Estimated by a model fitted to DFT

We ran ML-estimated r2SCAN+rVV10 on the cubic Nb₃Au (100)/tetragonal Ba₃SiO₅ (112) interface (remark: this method failed a lab check: work of separation) and found that its ideal work of separation is 1.2 J/m². When Fm-3m SrTe(100) on Fm-3m CaF2(111) is calculated with ML-estimated r2SCAN+rVV10, the ideal work of separation is 0.4 J/m². We ran ML-estimated r2SCAN+rVV10 on the orthorhombic Cr₃C₂ (001)/cubic TbN (100) interface (remark: this method failed a lab check: work of separation) and found that its ideal work of separation is 2.9 J/m². When the cubic ZrRu (110)/tetragonal CuAu (101) interface is calculated with ML-estimated r2SCAN+rVV10, the ideal work of separation is 3.4 J/m². We ran ML-estimated r2SCAN+rVV10 on the hexagonal Ti₂InN (0001)/tetragonal CaGeN₂ (110) interface (remark: this method failed a lab check: work of separation) and found that its ideal work of separation is 3.1 J/m². When the tetragonal TaO₂ (110)/tetragonal RuO₂ (110) interface is calculated with ML-estimated r2SCAN+rVV10, the ideal work of separation is 2.3 J/m². We ran ML-estimated r2SCAN+rVV10 on P63/mmc Zr2InN(0001) on Fd-3m LaRu2(111) and found that its ideal work of separation is 2.6 J/m². We ran ML-estimated r2SCAN+rVV10 on the cubic MgAg (110)/cubic ThTe (111) interface and found that its ideal work of separation is 1.6 J/m². We ran ML-estimated r2SCAN+rVV10 on Im-3m Nb(110) on Ccce AuSn4(110) and found that its ideal work of separation is 2.8 J/m². We ran ML-estimated r2SCAN+rVV10 on the monoclinic Cu₆Sn₅ (100)/rhombohedral SrZrN₂ (101̄4) interface (remark: this method failed a lab check: work of separation) and found that its ideal work of separation is 1.3 J/m². When Pm-3m Sc3InN(110) on Pnma La2TiO5(001) is calculated with ML-estimated r2SCAN+rVV10 (remark: this method failed a lab check: work of separation), the ideal work of separation is 2 J/m². We ran ML-estimated r2SCAN+rVV10 on the hexagonal Ti₂AlN (0001)/orthorhombic RuP₂ (010) interface (remark: this method failed a lab check: work of separation) and found that its ideal work of separation is 5.3 J/m². When the orthorhombic TaB (010)/cubic Mo (110) interface is calculated with ML-estimated r2SCAN+rVV10, the ideal work of separation is 6 J/m². When the tetragonal SrGa₄ (112)/tetragonal Sr₂TiO₄ (001) interface is calculated with ML-estimated r2SCAN+rVV10 (remark: this method failed a lab check: work of separation), the ideal work of separation is 0.7 J/m². We ran ML-estimated r2SCAN+rVV10 on the cubic Ba₂MgWO₆ (100)/orthorhombic SrHfO₃ (010) interface and found that its ideal work of separation is 2.9 J/m². We ran ML-estimated r2SCAN+rVV10 on the orthorhombic SrHfO₃ (010)/tetragonal AgIn₅Se₈ (001) interface and found that its ideal work of separation is 0.7 J/m². When the hexagonal Ti₂InN (0001)/cubic PrHg (110) interface is calculated with ML-estimated r2SCAN+rVV10, the ideal work of separation is 2.7 J/m². We ran ML-estimated r2SCAN+rVV10 on the orthorhombic Pb₂OClF (010)/orthorhombic PbZrO₃ (001) interface and found that its ideal work of separation is 0.6 J/m². When the tetragonal Ta₂B (001)/cubic Mg₃NF₃ (100) interface is calculated with ML-estimated r2SCAN+rVV10 (remark: this method failed a lab check: work of separation), the ideal work of separation is 1.8 J/m². When the tetragonal Gd₂BiO₂ (101)/tetragonal In (001) interface is calculated with ML-estimated r2SCAN+rVV10, the ideal work of separation is 0.8 J/m². When the cubic LaCd (110)/hexagonal AuSn (101̄1) interface is calculated with ML-estimated r2SCAN+rVV10, the ideal work of separation is 2.2 J/m². When the cubic VN (100)/cubic SrTe (100) interface is calculated with ML-estimated r2SCAN+rVV10 (remark: this method failed a lab check: work of separation), the ideal work of separation is 0.6 J/m². We ran ML-estimated r2SCAN+rVV10 on C2/m TaAs2(20-1) on Pnma Cs2S(001) (remark: this method failed a lab check: work of separation) and found that its ideal work of separation is 0.6 J/m². When the tetragonal CoF₂ (100)/tetragonal ZnSb₂O₆ (100) interface is calculated with ML-estimated r2SCAN+rVV10, the ideal work of separation is 2.1 J/m².